Approximate values from a learned model for real and hypothetical materials (not calculations):

| crystal | space group | case | functional | remark | result |
|---|---|---|---|---|---|
| Pd₂MgCu | No. 139 | (001) slab | ML-r²SCAN | - | work function 4.29 eV |
| Tl2HfF6 | P-3m1 | (10-10) surface | ML-r²SCAN | - | surface energy 0.19 J/m² |
| F4̄3m BN(100)/C2/c Nb₂O₅(100) heterojunction | - | - | ML-r²SCAN+rVV10 with HSE06 band edges | - | valence offset (film less substrate) 1.72 eV |
| HfZrCu | P4/nmm | (102) surface | ML-r²SCAN | - | surface energy 2.01 J/m² |
| Th4Co16NiIr3 | P-6 | - | ML-r²SCAN | - | estimated band gap 0.00 eV |
| NbBi | No. 129 | (001) slab | an ML model of the study of adsorption in HSE06 (starting from r²SCAN's structures) | - | adsorption energy of H by HSE06 0.22 eV |
| ZrAg₆Ga₅ | No. 65 | - | ML-r²SCAN | - | shear modulus 24.0 GPa |
| AgCd₂AlS₄ | No. 121 | - | ML-r²SCAN, quasi-harmonic to first order | - | mean linear thermal expansion at 300 K by r2SCAN 5.1 10⁻⁶/K |
| Ba₂SmMgN₃ | No. 12 | neutral vacancy on the magnesium sublattice, Mg-rich limit | ML-r²SCAN | - | formation energy 3.61 eV |
| BaMgSn₂O₆ | No. 123 | - | ML-HSE06 | - | electronic permittivity 3.94 |
| SrRhAs | No. 44 | - | ML-HSE06 | - | estimated band gap 0.00 eV |
| Tl(0001)/SrO(110) | - | - | ML-r²SCAN+rVV10 with HSE06 band edges | - | electron barrier 1.55 eV |
| Pt(001)/Cu₂O(111) | - | - | ML-r²SCAN+rVV10 with HSE06 band edges | - | electron barrier 1.20 eV |
| Pmc2₁ AlGaN₂(100) [wurtzite (11-20)]/C222₁ Y₃TaO₇(010) heterojunction | - | - | ML-r²SCAN+rVV10 with HSE06 band edges | - | valence offset (film less substrate) 0.08 eV |
| Al0.125Ga0.875As/GaAs0.9375Sb0.0625 on GaAs(110) | - | - | ML-HSE06+SOC | this method failed a lab check | electron barrier from the first layer into the second -0.10 eV |
| amorphous Ga–Si–Se (9 at.% Ga, 19 at.% Si and 72 at.% Se) | - | - | ML-r²SCAN+rVV10 | a learned potential made the glass | Young's modulus 14.6 GPa |
| crystalline ScPt/HfO₂ gate stack | - | - | ML-r²SCAN | a learned potential made the glass; this method failed a lab check | effective work function 3.64 eV |
| Ir₅Ga₃ | No. 65 | - | ML-r²SCAN | - | shear modulus 108 GPa |
| Sr₄MgZnF₁₂ | No. 139 | - | ML-r²SCAN | - | mean electron effective mass 0.62 electron masses |
| Sn₃MnAt₈ | No. 14 | - | ML-r²SCAN+U | - | hole mass 0.95 m_e |
| Ag(111)–single-layer antimonene interface | - | - | ML-r²SCAN+rVV10 with HSE06 band edges | this method failed a lab check | electron barrier 0.59 eV |
| MnFe₃Sn₂(VO₄)₆ | No. 146 | - | ML-r²SCAN+U | - | shear modulus 53 GPa |
| Mg₁₂GaSb₃Rh₃C | No. 63 | (130) slab | an ML model of the study of adsorption in HSE06 (starting from r²SCAN's structures) | - | adsorption energy of H by HSE06 -0.67 eV |
| Ba4SrCa3Zn4O12 | I41md | - | ML-r²SCAN | - | static dielectric constant 20.8 |